Machine-learning estimates, not calculations

Crystal & Symmetry & Case & Theory & Result \\
\hline
monoclinic HfO$_{2}$ & P2$_{1}$/c & substitutional Ba on the Hf site next to a Ni interstitial defect & ML-estimated HSE06 & pair binding energy (energy cost of separating the pair) for neutral defects 3.92 eV \\
4H-SiC & P6$_{3}$mc & diffusion of C-site Sr via C vacancies, +2 charge state & ML-estimated HSE06 & migration barrier 4.78 eV \\